Estimates from a network trained on simulations for possibly hypothetical materials (not first-principles results):

Nb5Pd2Zn in P-4m2 by ML-r2SCAN → luminous transmittance of a 10 nm thick film 15.3 %
Ir7Ti5 in Pmm2 by ML-r2SCAN → product of bulk resistivity and mean free path (ρ_0λ) along the optimal axis 12.2 ×10⁻¹⁶ Ω m²
RbCO in I4/mmm by ML-r2SCAN+SOC → VB spin splitting 0.00 meV
Ta2Ag5Fe in I4/mmm by ML-r2SCAN → ε″ (interband, 1 eV) 45.7
HfMg3Pt2 in Pmc2_1 by ML-r2SCAN → lowest Drude plasma frequency 3.12 eV
BaY3Rh in P21/m by ML-r2SCAN → electronic density of states N(E_F) with SO coupling 0.87 per eV per atom
LaRh3Sn2 in P6/mmm by ML-r2SCAN → free-carrier plasma energy without interband screening 4.41 eV
F6Ga3O6Te2Tl in P6_3mc by ML-r2SCAN → m_h* (DOS) 10.5 m0
CuAuAl2O4 in P-6m2, at 300 K by ML-r2SCAN → c-axis phonon thermal conductivity k_ph 29.3 W/(m K)
Ir2FeIn in I4mm by ML-r2SCAN → ε″(633 nm) 28.3
IrNbPdZn in F-43m by ML-r2SCAN → E_coh (SOC) 4.99 eV per atom
HfO12Pb4Ti3 in Cmc2_1 by ML-r2SCAN → absolute value of the hydrostatic piezoelectric charge coefficient 41.65 pC/N
GeH7La in P2_1 by ML-r2SCAN → electronic contribution to the polarizability 12.4 Å³ per formula unit
Ga8Pt8Rh3Y2Zn in P2_1 by ML-r2SCAN → volume-specific absorption cross-section σ_abs/V of a small sphere in H₂O (400–700 nm) 16.7 μm²/μm³
Ba2Sn5Ga in P-31m by ML-r2SCAN → ΔH_f (incl. SOC) -0.46 eV per atom
CaGaPd2 in Fm-3m by ML-r2SCAN → luminous transmittance of a 10 nm thick film 48.6 %
MgBeSe2 in Pmn21, at 300 K by ML-r2SCAN+rVV10 → lattice contribution to the thermal conductivity 18.8 W/(m K)
Al3B11Mo2Ru in P-3 by ML-r2SCAN → ρ_0λ product 20.3 ×10⁻¹⁶ Ω m²
Cs5In3F14 in P4/mnc by ML-r2SCAN → n-type DOS effective mass 0.58 m0
AsHfMg in P4/nmm by ML-r2SCAN → reflectivity for light of wavelength 633 nm 40.1 %
O4PZr in Cmcm by ML-r2SCAN+U and HSE06 → refractive index anisotropy (Δn) 0.153
CaCl6NaY(10-12) surface in P-31c by ML-r2SCAN+rVV10 → estimated E_g,surf 5.03 eV
HeAs2O3 in Fd-3m, at 300 K by ML-r2SCAN → median relaxation time τ of the heat carriers 5.7 ps
ThSbNSe2 in P4/nmm by ML-r2SCAN+rVV10 → product of bulk resistivity and mean free path (ρ_0λ) along the optimal axis 144 ×10⁻¹⁶ Ω m²
Ca3Ga2In7Ni5Pd5 in P2_1/m by ML-r2SCAN → ε″ (interband, 0.75 eV) 52
F5SrTl in P2_1 by ML-r2SCAN → width of the largest phonon bandgap 6 1/cm
CaGaPb2S6Zn2 in Cm by ML-HSE06 → estimated minimum direct band gap 1.73 eV
LaInF6 in C2, at 300 K by ML-r2SCAN → phonon frequency below which 90% of the heat is carried 179 1/cm
CHf3O2Y6 in P2_12_12_1 by ML-r2SCAN → reflectivity for light of wavelength 650 nm 47.2 %
Cs2Cu3Hf2K14 in Cmmm by ML-r2SCAN → atomic volume 50.7 Å³ per atom
Al3CrGa2Co2B2 in P4/mmm by ML-r2SCAN → ρλ figure of merit along the worst transport axis 52 ×10⁻¹⁶ Ω m²
As2N5NaPa4 in P4/nmm by ML-r2SCAN+SOC → conduction band spin splitting parameter α_c 0.0000 eV Å